NdPdP [P63/mmc]; ML-r²SCAN; heat of formation: -1.4 eV atom⁻¹
ScVSeS3 [R3, #146]; ML-r2SCAN+rVV10; heat of formation: -1.3 eV atom⁻¹
(Ga,Ca)Ox-inserted amorphous SiO2/HfO2 (inserted cations: 75% Ga, 25% Ca); ML-r²SCAN (remark: a learned potential made the glass; this method failed a lab check; the HfO2 is largely crystalline); ΔVT: -0.21 V
monolayer PtS2 on Al(110); ML-r2SCAN+rVV10 with HSE06 band edges (remark: this method failed a lab check); electron barrier height: 1.0 eV
La3Y3Sb2O6 [Pmc2_1, #26], Y interstitial (Y_i); ML-r2SCAN with HSE06 band edges (remark: further charges may be stable); (0/1−) thermodynamic transition level above the valence band edge: 0.9 eV
Th3Mo2W2N12 [P-1]; ML-r²SCAN; electronic contribution to the dielectric constant: 8.0
Ba(OH)I [Pnma, #62], I vacancy (VI); ML-DD-RSH-CAM (remark: further charges may be stable); (1+/0) thermodynamic transition level above the valence band edge: 5.0 eV
glassy ZrO2-La2O3-SiO2 (molar ratio 65.2:12.4:22.5); ML-r²SCAN (remark: a learned potential made the glass); static dielectric constant: 19
Ag2CdSiTeS3 [Cm, #8]; ML-r²SCAN (remark: without LO-TO splitting); ω_max(Γ): 488 cm⁻¹
Hf12SbTlGe4C6 [P-6, #174]; ML-r²SCAN; shear modulus of elasticity: 96 GPa
β-Ga2O3(001) contacted by TiRu; ML-r2SCAN with HSE06 band edges (remark: this method failed a lab check); electron barrier height: -0.1 eV
GaP(110) deposited on MoSe2(0001); ML-r2SCAN+rVV10 (remark: this method failed a lab check); ideal work of separation: 0.3 J/m^2
ErCo3Ge2 [P6_3/mmc, #194]; ML-r²SCAN; heat of formation: -0.3 eV atom⁻¹
Si(001) contacted by Ta2AlC, with Au segregation; ML-r2SCAN with HSE06 band edges (remark: this method failed a lab check); electron barrier height: 0.4 eV
4H-SiC(0001) contacted by LaS; ML-r²SCAN; interfacial energy: 2.1 J/m^2
BaAlSi4C3N5 [P312, #149]; ML-r²SCAN (remark: without LO-TO splitting); ω_max(Γ): 1359 cm⁻¹